Estimated by a model fitted to DFT

orthorhombic Fe3Al2Si4(010) covered by CuAu-type NbIr(101) | ML-r2SCAN+rVV10 | work of separation 3.66 J/m²
tetragonal CdGeAs2(100) covered by zinc-blende BN(100) | ML-r2SCAN+rVV10 | work of separation 1.13 J/m²
cubic TiRu(100) covered by orthorhombic SrSn(001) | ML-r2SCAN+rVV10 | work of separation 2.45 J/m²
rhombohedral Bi4Se3(0001) covered by tetragonal NbPd3(112) | ML-r2SCAN+rVV10 | work of separation 1.41 J/m²
cubic Ge(111) covered by cubic AlAs(111)B | ML-r2SCAN+rVV10 | work of separation 1.62 J/m²
tetragonal Nb5Se4(100) covered by orthorhombic MoP2(010) | ML-r2SCAN+rVV10 | work of separation 0.63 J/m²
trigonal BeF2(01-11) covered by hexagonal PtSn(10-10) | ML-r2SCAN+rVV10 (remark: this method failed a lab check: work of separation) | work of separation 0.46 J/m²
hexagonal PtSn(10-10) covered by cubic MgAg(111) | ML-r2SCAN+rVV10 | work of separation 2.09 J/m²
Cd(0001) bonded to CuAl2-type Ni2B(101) | ML-r2SCAN+rVV10 (remark: this method has passed no lab check, and failed one on pairs that react) | work of separation 2.48 J/m²
Pmmn Ag3Sn(100) on I41md NbAs(101) | ML-r2SCAN+rVV10 | work of separation 1.93 J/m²
hexagonal TiB2(10-12) covered by cubic ZrRh3(110) | ML-r2SCAN+rVV10 | work of separation 4.86 J/m²
orthorhombic CuTe(001) covered by orthorhombic FeB(210) | ML-r2SCAN+rVV10 | work of separation 0.62 J/m²
orthorhombic Ni3B(010) covered by cubic TaN(100) | ML-r2SCAN+rVV10 | work of separation 3.91 J/m²
Nowotny–Juza LiZnP(110) covered by cubic NaBr(100) | ML-r2SCAN+rVV10 | work of separation 0.29 J/m²
P42/nmc HgI2(001) on Cmce P(010) | ML-r2SCAN+rVV10 | work of separation 0.23 J/m²
α-SeO2(100) covered by orthorhombic ScGe(001) | ML-r2SCAN+rVV10 (remark: this method failed a lab check: work of separation) | work of separation 1.37 J/m²
I4/mmm Ba4Sb2O(001) on R-3m Sb2Te2Se(0001) | ML-r2SCAN+rVV10 | work of separation 0.43 J/m²
cubic MgSe(100) covered by body-centered cubic K(110) | ML-r2SCAN+rVV10 (remark: this method failed a lab check: work of separation) | work of separation 0.53 J/m²
tetragonal K2HgO2(001) covered by cubic CuI(100) | ML-r2SCAN+rVV10 | work of separation 0.26 J/m²
Pm-3m PbTiO3(100) on R-3 BiI3(01-12) | ML-r2SCAN+rVV10 | work of separation 0.33 J/m²
Pm-3n Mo3Si(110) on Immm Nb3B4(001) | ML-r2SCAN+rVV10 | work of separation 4.61 J/m²
CrSi2-type TaGe2(0001) covered by hexagonal TaSi2(0001) | ML-r2SCAN+rVV10 | work of separation 4.66 J/m²
monoclinic TaSb2(10-1) covered by tetragonal Ni3P(101) | ML-r2SCAN+rVV10 | work of separation 1.89 J/m²
rhombohedral ZnSnF6(01-12) covered by monoclinic Nb2O5(100) | ML-r2SCAN+rVV10 | work of separation 0.67 J/m²
zircon-type HfSiO4(110) covered by hexagonal Zr(10-10) | ML-r2SCAN+rVV10 (remark: this method failed a lab check: work of separation) | work of separation 1.69 J/m²
tetragonal NiSi3P4(102) covered by hexagonal Ti2AlC(0001) | ML-r2SCAN+rVV10 (remark: this method failed a lab check: work of separation) | work of separation 3.71 J/m²
Cmce Ga(111) on Fm-3m TaC(100) | ML-r2SCAN+rVV10 | work of separation 1.47 J/m²
hexagonal CdS(10-10) covered by tetragonal RbAgO(110) | ML-r2SCAN+rVV10 | work of separation 0.45 J/m²
α-NaFeO2-type KBiS2(10-14) covered by cubic LaNi2(110) | ML-r2SCAN+rVV10 (remark: this method failed a lab check: work of separation) | work of separation 2.03 J/m²
Al(001) bonded to scheelite-type BaWO4(001) | ML-r2SCAN+rVV10 (remark: this method failed a lab check: a work of adhesion's change between two substrates) | work of separation 0.64 J/m²
Ccce AuSn4(110) on Fm-3m KBr(100) | ML-r2SCAN+rVV10 (remark: this method failed a lab check: work of separation) | work of separation 0.25 J/m²
K(110) bonded to wurtzite-type ZnO(11−20) | ML-r2SCAN+rVV10 (remark: this method failed a lab check: a work of adhesion's change between two substrates) | work of separation 0.77 J/m²